Estimates for ideal, clean interfaces

Calculations on a LiCoO2(10-14)/Sr3Sn2O7(100) stack with estimated r2SCAN+rVV10 yield a work of separation per unit area of 0.96 J m⁻².

With estimated r2SCAN+rVV10, we obtain for rock-salt ThP(100) deposited on CrB-type TaB(010) a work of separation per unit area of 2.98 J m⁻².

With estimated r2SCAN+rVV10, we obtain for tetragonal Ba$_{2}$PbO$_{4}$(110) deposited on rhombohedral NaRhO$_{2}$(0001) a work of separation per unit area of 1.06 J m⁻².

Calculations on hexagonal Ti(10$\bar{1}$0) deposited on orthorhombic RuB$_{2}$(001) with estimated r2SCAN+rVV10 yield a work of separation per unit area of 6.5 J m⁻².